# Learned estimates of DFT results (not simulated directly)

| Crystal | Space group | Theory | Result |
|---|---|---|---|
| Mo5Al (010) surface | Cmmm | an ML model of the study of adsorption in HSE06 (starting from r2SCAN+rVV10's structures) | O adsorption energy (HSE06) -1.63 eV |
| Na3NdP2 (0001) surface | P-3m1 | an ML model of the study of adsorption in HSE06 (starting from r2SCAN's structures) | energy of adsorption of CO from the Heyd–Scuseria–Ernzerhof (HSE06) functional -0.36 eV |
| FePd2 (0001) surface | P-3m1 | ML-RPBE | RPBE-calculated adsorption energy E_ads for CH3 1.21 eV |
| YOSi (210) surface | Pnma | ML-RPBE | RPBE-calculated oxygen adsorption energy ΔE_O* -1.36 eV |